# Neural-network predictions for known or invented materials (not simulated directly)

* Cu7Fr (C2/m, no. 12): ML-r²SCAN+rVV10 estimated E_gap 0.0 eV
* NaHgScS3 (Cmcm): ML-r²SCAN hole effective mass m_p* 0.9 m0
* amorphous Te78Sb13Se9: ML-r²SCAN+rVV10 (remark: a learned potential made the glass) energy of formation from the elements 0.1 eV per atom
* Co2DyGe2 (I4/mmm, no. 139): ML-r²SCAN modulus of rigidity 79 GPa
* OsYCa2O6(100) surface (P21/c, no. 14): ML-r²SCAN+rVV10 surface energy γ 1.6 J/m²
* Al5NbZr6 (P2/m, no. 10): ML-r²SCAN ω_p 2.4 eV
* Si0.125Ge0.875/In0.4375Al0.0625Ga0.5P interface on In0.125Ga0.875As(001): ML-HSE06 + SOC (remark: this method failed a lab check) hole barrier from the first layer into the second layer 0.9 eV
* BL Cu2As4S3Cl2: ML-r²SCAN+rVV10 (remark: this method failed a lab check) work of separation 0.35 J/m²
* amorphous C59Si41 (2.722 g/cm3): ML-r²SCAN+rVV10 (remark: a learned potential made the glass) energy of formation from the elements 0.4 eV per atom
* GaP(110) (F-43m)/Si3N4(0001) (P63/m) stack, coincidence cell 2: ML-r²SCAN+rVV10 (remark: this method failed a lab check) work of separation 1.7 J/m²
* NiSb2Se4 (C2/m, no. 12): ML-r²SCAN+rVV10 electron effective mass m* 1.1 m0
* ZrHf2C2 (R-3m, no. 166): ML-r²SCAN ω_p 3.6 eV